Values estimated by a neural network for materials that may not exist.

Ba2Ni3CuGa2 (P3m1) was studied in ML-DFT (r2SCAN), where its plasma frequency equals 4.29 eV. FeF2(001) [P42/mnm] covered by BaTiO3(11-20) [R3m] was studied in ML-r²SCAN+rVV10 with HSE06 band edges, where its VBM of BaTiO3 relative to FeF2 equals -1.53 eV. the β-AlInxGa1−xO3 (x = 0.25)/β-(InxGa1−x)2O3 (x = 0.25) heterojunction, strained to β-Ga2O3 (−201) was studied in an ML model of a dielectric-dependent hybrid + SOC (remark: this method failed a lab check), where its VBM of β-AlIn0.25Ga0.75O3 relative to β-In0.5Ga1.5O3 equals -0.40 eV. Within ML-r²SCAN+rVV10 with HSE06 band edges, a film of YMg(100) [Pm-3m] on As2Te3(001) [C2/m] (remark: this method failed a lab check) is found to have a Φ_Bn of 0.13 eV. the InxGa1−xAs (x = 0.8125)/InAs heterojunction, strained to GaSb (001) was studied in ML-HSE06 + SOC (remark: this method failed a lab check), where its VBM of In0.8125Ga0.1875As relative to InAs equals 0.06 eV. A (01-12)-oriented surface of Ta6C3P (R3, rhombohedral) was studied in ML-DFT (r2SCAN), where its specific surface energy equals 2.51 J/m². Within ML-r²SCAN+rVV10 with HSE06 band edges, GaAs(110) [F-43m] covered by LiB3O5(100) [Pna21] is found to have a VBM of LiB3O5 relative to GaAs of -5.06 eV. Within ML-RPBE, a (0001)-oriented surface of Ti3Ga25 (R-3m, rhombohedral) is found to have a RPBE adsorption energy of N of 0.08 eV. amorphous B63Ga24Co13 was studied in ML-DFT (r2SCAN) (remark: a learned potential made the glass), where its gravimetric density equals 5.71 g cm⁻³. GdHf2I3Br2 (P2) was studied in ML-hybrid DFT (HSE06), where its predicted bandgap equals 0.72 eV. Ag6GePt2Pb3O12 (C2/c, monoclinic) was studied in ML-DFT (r2SCAN), where its isotopically pure average lattice thermal conductivity at room temperature (r2SCAN, BTE) equals 1.36 W/(m K). the InAs1−xSbx (x = 0.125)/InAs1−xPx (x = 0.875) heterojunction, strained to InAs (001) was studied in ML-HSE06 + SOC (remark: this method failed a lab check), where its VBM of InAs0.875Sb0.125 relative to InAs0.125P0.875 equals 0.37 eV. La2Rh6Sb (C2/m, monoclinic) was studied in ML-DFT (r2SCAN), where its predicted bandgap equals 0.00 eV. Within ML-r²SCAN with HSE06 band edges, W substituting for Nb in LuNbO4 (lutetium niobate) (P2/c, monoclinic) (defect formation energy minimized over growth conditions) (remark: further charges may be stable) is found to have a formation energy with the Fermi level at midgap of -1.26 eV. A dilute Cu solute in Pt (I4/mmm) was studied in ML-DFT (r2SCAN), where its solution energy E_sol (elemental solute reference) equals -0.38 eV. Within ML-r²SCAN+rVV10, amorphous 41.6Al2O3–18.4K2O–27.2SrO–12.8SiO2 (mol%) (remark: a learned potential made the glass) is found to have a modulus of elasticity of 64 GPa. Within ML-DFT (r2SCAN), Be3Ge3O6N2 (R3) is found to have a predicted bandgap of 4.14 eV. ZrIr (Pnma) was studied in ML-DFT (r2SCAN), where its E_form equals -0.97 eV per atom. Within an ML model of a dielectric-dependent hybrid + SOC, SrSnO3/KTa0.75Nb0.25O3 on La0.5Bi0.5Al0.75Sc0.25O3(001) (remark: this method failed a lab check) is found to have a CBM of KTa0.75Nb0.25O3 relative to SrSnO3 of -0.85 eV. The W–Nb exchange defect in Ti2Nb4Rh27W3 (C2/m, monoclinic) (charge: 0) was studied in ML-DFT (r2SCAN), where its energy cost of swapping two nearby atoms equals -0.22 eV. A (11-20)-oriented surface of Nb3Cr6BMo2C (P63/mmc, hexagonal) was studied in an ML model of the study of adsorption in HSE06 (starting from r²SCAN's structures), where its O adsorption energy (HSE06) equals -2.50 eV. Within ML-DFT (r2SCAN), amorphous SiO2/HfO2 with an oxide layer of 75% B and 25% Lu (remark: a learned potential made the glass; this method failed a lab check; the HfO2 is largely crystalline) is found to have a threshold voltage shift of -0.185 V. Within ML-r²SCAN+rVV10, BaMn2Sb2 (P-3m1, trigonal) is found to have a bulk elastic modulus of 44.8 GPa. Within ML-r²SCAN+rVV10 with HSE06 band edges, CaS(100) [Fm-3m] covered by Mg3NF3(100) [Pm-3m] is found to have a VBM of Mg3NF3 relative to CaS of -0.78 eV.